Estimates, from a fitted model

# ML-estimated volume per atom V₀ [Å³]; ML-estimated energy of formation [eV atom⁻¹]
U4In7Ge5 | 23 -0.35
UBr2O | 26 -2.49
Np2CsS6 (Immm, No. 71) | 26 -1.54
NaHThN2 | 14.1 -1.05
U3P4Tl20N4O22 | 19.8 -1.55
Zr2US7 | 23 -1.63
UC10I4Br4O2 | 25 -0.22
K2USeI2O12 | 16.9 -1.50